Formula	Symmetry	Functional	Atomic volume [Å³ per atom]
monoclinic Au6InSn5	P2/m, monoclinic	ML-r²SCAN	22.6